Crystal; Space group; Functional; Remark; Result
4H-SiC/amorphous Zr0.6Ge0.4O2 interface; -; ML-r2SCAN with hybrid band edges; "a learned potential made the glass; this method failed a lab check"; conduction band offset (Zr0.6Ge0.4O2 minus 4H-SiC) 0.62 eV
B3 Ba4 Li1 N6; Im-3m; ML-r²SCAN; -; electronic dielectric constant 4.22
CuAu(101) on ZrO2(−111) (baddeleyite structure); -; ML-r2SCAN+rVV10; this method failed a lab check; work of separation 0.89 J m-2
Ag3 Co8 Mn4 Rh15; P-42c; ML-r²SCAN; -; compression modulus 194 GPa